These calculated values have been blurred a little, so none is exact

{"compound": "monoclinic HfO2", "system": "(N_O + F_i) complex", "method": "approximate HSE", "remark": "N_O–F_i(+3) can rearrange into a lower defect; the host may rearrange around N_O–F_i(+3); N_O–F_i can rearrange into a lower defect; F_i can rearrange into a lower defect", "binding energy of the complex (energy cost of separating the pair) for (N_O–F_i)³⁺ from N_O⁴⁺ + F_i⁻ [eV]": 2.35}
{"compound": "wurtzite GaN", "space_group": "No. 186", "system": "(As_N + Li_Ga) complex", "method": "approximate HSE", "remark": "As_N–Li_Ga can rearrange into a lower defect", "binding energy of the complex (energy cost of separating the pair) for (As_N–Li_Ga)²⁻ from As_N⁰ + Li_Ga²⁻ [eV]": 0.27}
{"compound": "diamond cubic Si", "system": "(Au_Si + Te_Si) complex", "method": "approximate HSE", "binding energy of the complex (energy cost of separating the pair) for (Au_Si–Te_Si)⁻ from Au_Si⁻ + Te_Si⁰ [eV]": 1.84}